Estimates, from a fitted model

ML-estimated band gap [eV]
Ni₀.₀₄₈₅Pt₀.₉₂₁₅S₂: 0.85
BiTeRu: 0.17
Cu₀.₉₇Rb₀.₀₃AlSiSe₄: 2.74
Nd₀.₂₁Pr₂.₇₉WCl₃O₆: 3.47
CoSbO₄: 1.94
Bi7O5Cl11: 3.19
BaZr₀.₉₅Fe₀.₀₅O₃: 3.43
PbSmO₂Br: 3.39
CuGa0.94In0.06S2: 2.38
K₀.₇₅Cs₀.₂₅Ge₅BO₁₂: 4.78
AgYGeTe₄ (Ama2, no. 40): 0.62
Rb₂MnS₂(H₂O)₂: 3.35
Sn₃P₄: 0.87
K₃NdSb₂: 0.91
Tl₀.₁₈Cs₂.₈₂Ta₂PdS₁₁: 1.74
Sb₂S₀.₃₁Se₂.₆₉: 1.17
Ce₂.₉₅La₀.₀₅Ag₀.₈₁SnS₇: 1.95
KCu₂NCl₁.₆I₀.₄O₃ (R32, no. 155): 2.51
EuYAgS₃: 2.06
Ru₀.₇₅Fe₀.₂₅P₄: 0.38
K₂PdBr₀.₇₆Cl₃.₂₄: 1.79
Cu₁₀Zn₂Sc₄S₁₃: 1.59
Ag₂Mo₀.₂₅W₀.₇₅I₄O₁₄: 3.06
YCuBr₀.₁Te₁.₉: 0.95